These calculated values have been blurred a little, so none is exact.

Evaluating the rigid work of separation for monolayer h-BN on Ta(110) with approximate r²SCAN+rVV10 gives about 0.3 J/m2.
Property: migration energy in the (0 0 1) plane; system: Ge migration by the interstitial mechanism in SiC (P63mc, 4H, charge +2); approximate r2SCAN value: about 2.04 eV.
The short answer is that the approximate HSE06 (Ansatz, on a learned potential's structure, mesh ang: 24) segregation energy per defect for Ru (10-12) GB with C_i (site 3) + S_Ru (tight site) is about -0.83 eV.
The approximate HSE06 value of the binding energy of the complex (neutral pair from neutral constituents, energy released on pairing) for a pair made of a Nb dopant on a Hf site and a native O interstitial in baddeleyite-type hafnium dioxide is 1.72 eV.
[approximate r2SCAN] The charge-state transition level (2-/-) referenced to the VBM for a pair made of a B dopant on a Be site and a F dopant on an O site in wurtzite beryllia (#186) (remark: B_Be–F_O can rearrange into a lower defect) is about 7.1 eV.
The approximate HSE06 bulk-to-interface segregation energy ΔE_seg (In0.5Ga0.5As bulk reference) for S in place of As at the interface of In0.5Al0.5As on In0.5Ga0.5As(001) (1.44×10¹⁴ per cm²) is 0.06 eV.
With exchange and correlation described by approximate r2SCAN, the E_mig for 3D diffusion for H diffusing interstitially in Co (cobalt metal) (#194, hcp) is about 0.0 eV.
[approximate r2SCAN] The charge-state transition level (-/0) referenced to the VBM for a pair made of an Al dopant on a Si site and a Cl dopant on a C site in 4H-carborundum is 2.2 eV.
Approximate r²SCAN+rVV10 with HSE06 band edges puts the valence band offset ΔEv (positive if lower in the substrate) for Al2O3 (0001) [R-3c] with a Sr3P2O8 (0001) [R-3m] overlayer at 0.23 eV.
For a pair made of substitutional B and a native Si interstitial in diamond cubic elemental silicon (#227), approximate HSE06 gives the binding energy of the complex (neutral pair from neutral constituents, energy released on pairing) as 1.27 eV.
The approximate r2SCAN value of the charge-state transition level (-/0) referenced to the VBM for a Se-vacancy complex in diamond cubic elemental silicon (#227) is 1.21 eV.
This section concerns Ge on (001)-oriented Si0.25Ge0.75 with Mg occupying Ge or Si lattice sites at the interface (1.59×10¹⁴ cm⁻²) (remark: the alloy is an ordered stand-in), whose relative energy when substituting for Ge in the bulk-like region of Ge (main interface site = 0) in approximate HSE06 is about -0.02 eV.
